film of monoclinic PbTi₃O₇(001) on orthorhombic ZnGeN₂(010)
functional: ML-r2SCAN+rVV10 with HSE06 band edges
valence-band edge of PbTi₃O₇ above that of ZnGeN₂: -0.25 eV

cubic Cs₄SiTe₄ (space group P4̄3m)
functional: ML-r2SCAN+rVV10
bulk modulus: 13.1 GPa

tetragonal Ca₂MgCu₄ (space group I4/mcm)
functional: ML-DFT-r2SCAN
Drude plasma frequency: 4.76 eV

KBa3Cu3C3 (space group R3m)
functional: ML-r2SCAN+rVV10
E_f: 0.01 eV atom⁻¹

monoclinic SrInMgTaO₆ (space group Pc), interstitial H, growth conditions most conducive to defect formation
functional: ML-r2SCAN with HSE06 band edges
remark: further charges may be stable
ΔHf (EF = E_VBM + Eg/2): 0.67 eV

triclinic MgV₃O₆ (space group P1)
functional: ML-r2SCAN+U
mean linear CTE at room temperature: 6.5 10⁻⁶/K

monoclinic Rb₉Sb₃TeS₁₄ (space group P2₁/c)
functional: ML-r2SCAN+rVV10
remark: without LO-TO splitting
highest phonon wavenumber at q = 0 (without LO–TO splitting): 411 1/cm

melt-quenched amorphous Si₀.₈₇Al₀.₁₃O₁.₃₃₆N₀.₃₉₉
functional: ML-r2SCAN+rVV10
remark: a learned potential made the glass
elastic modulus: 110 GPa

monoclinic Na₃Cd₂PaS₆ (space group C2/m)
functional: ML-DFT-r2SCAN
static εr: 15.4

Ba2Te3O10 (space group C2/m)
functional: ML-DFT-r2SCAN
effective mass of holes: 1.71 m0

triclinic EuGeCu₄ (space group P1̄)
functional: ML-r2SCAN+U+rVV10
predicted band gap: 0.00 eV

amorphous Si46Zr28Nb26 oxide
functional: ML-r2SCAN+rVV10
remark: a learned potential made the glass
elastic modulus: 73 GPa

triclinic Co₁₆Pt₁₅AuGe₇Si₂₄B (space group P1), (001) slab
functional: ML-RPBE
RPBE Ead(CH₃): 0.25 eV

tetragonal In₈CuBi₃Te₆ (space group I4/mmm)
functional: ML-DFT-r2SCAN
predicted band gap: 0.00 eV

orthorhombic ScRhAg₂ (space group Pmmn), (021) slab
functional: ML-DFT-r2SCAN
electron work function: 4.13 eV

AlCu3Ni3Pt (space group Cmcm)
functional: ML-DFT-r2SCAN
predicted band gap: 0.00 eV

NaRuO2F (space group C2/m)
functional: ML-DFT-r2SCAN
bulk modulus: 90 GPa

trigonal HfSe₂(0001) covered by tetragonal NbAs(101)
functional: ML-r2SCAN+rVV10 with HSE06 band edges
remark: this method failed a lab check
n-type Schottky barrier: 0.19 eV

Zn2Pd3In9 (space group Cmcm), (100) surface
functional: ML-DFT-r2SCAN
surface energy: 0.70 J m⁻²

orthorhombic Li₄SrO₃ (space group Imm2), (010) slab
functional: ML-DFT-r2SCAN
ionisation energy: 3.91 eV

monoclinic AgTa₃O₈ (space group P2₁/c), interstitial H
functional: ML-DFT-HSE06
remark: further charges may be stable
E(+/0) - E_VBM: 3.27 eV

tetragonal Pd₁₂CuIn₃ (space group P4/mmm), (001) slab
functional: ML-DFT-r2SCAN
energy of hydrogen adsorption with the regularized-restored SCAN (r²SCAN) functional: -0.54 eV

amorphous Y0.7Si0.3O1.41N0.16 on InAs
functional: ML-r2SCAN with hybrid band edges
remark: a learned potential made the glass; this method failed a lab check
conduction-edge offset (Y₀.₇Si₀.₃O₁.₄₁N₀.₁₆ relative to InAs): 3.51 eV

orthorhombic Tl₂Au₄Se₃ (space group Pmmn), Se-site vacancy
functional: ML-r2SCAN with HSE06 band edges
remark: further charges may be stable
E(0/-) - E_VBM: 1.11 eV